These calculated values have been blurred a little, so none is exact

monoclinic HfO2, Co interstitial migration, q = +2, unpaired electrons: 1 by approximate DFT (r2SCAN) (remark: If the spin changes on the way, to 3 unpaired electrons, the barrier in r2SCAN could be as low as 3.10 eV; If the spin changes on the way, to 3 unpaired electrons, the barrier in HSE06 could be as low as 2.89 eV) => barrier to migration in the [1 0 1] direction 2.72 eV